compound	symmetry	system	theory	result
monoclinic ThS₄O₁₄	P2₁/c, No. 14	-	ML-G0W0 with spin-orbit coupling	estimated band gap 8.82 eV
orthorhombic ScBiCl₆	Fdd2, No. 43	-	ML-DFT-HSE06	estimated band gap 4.70 eV
trigonal Se₈S	P3m1, No. 156	at T = 300 K	ML-r2SCAN+rVV10	isotopically pure lattice thermal conductivity 1.21 W/(m K)
Nb2CH	P63/mcm	-	ML-DFT-r2SCAN	ħω_p (r²SCAN) 5.07 eV
orthorhombic Cs₂HfBi₂	Ibam, No. 72	-	ML-DFT-r2SCAN	electron effective mass m* 1.48 m_e
monoclinic Pd₄Ag₂Au₃	C2/m, No. 12	Ag–Au exchange defect, charge: 0	ML-DFT-r2SCAN	energy cost of swapping two nearby atoms 0.00 eV
cubic SrTe₂(110) surface	Pa3̄, No. 205	-	ML-DFT-r2SCAN	ionization potential (IP) 4.81 eV
triclinic Ca₆Sc₆Te₅Se₁₀	P1̄, No. 2	-	ML-r2SCAN+rVV10	electron effective mass m* 0.76 m_e